{"formula": "ScAg/4H-SiC (000-1) Schottky junction", "xc": "ML-r²SCAN with HSE06 band edges", "remark": "this method failed a lab check", "Schottky barrier height for electrons [eV]": 1.41}
{"formula": "LaVSn₆", "sg": "Pm", "xc": "ML-r2SCAN meta-GGA", "formation enthalpy [eV per atom]": -0.25}
{"formula": "La₂NiTiO₆", "sg": "P2₁/m", "xc": "ML-r²SCAN+U", "conduction-band effective mass [m₀]": 3.8}
{"formula": "Mg2GaPN4", "sg": "Pmn21", "case": "O on N's site", "xc": "ML-r²SCAN with HSE06 band edges", "remark": "further charges may be stable", "ε(+/0) − Ev [eV]": 3.44}
{"formula": "CoSnF₄", "sg": "C2", "xc": "ML-r2SCAN meta-GGA", "predicted electronic band gap [eV]": 2.17}
{"formula": "As₃N₅", "sg": "C2/c", "case": "neutral N monovacancy, nitrogen-rich environment", "xc": "ML-r2SCAN meta-GGA", "formation enthalpy [eV]": 0.50}
{"formula": "BaCuScSe₃", "sg": "Cmcm", "xc": "ML-r²SCAN+rVV10", "remark": "without LO-TO splitting", "highest Γ-point phonon frequency [1/cm]": 244}
{"formula": "CaV4S8", "sg": "Cm", "case": "Tb on Ca's site", "xc": "ML-r²SCAN+rVV10 with HSE06 band edges", "remark": "further charges may be stable; 4f levels left out", "ε(+/0) − Ev [eV]": 1.08}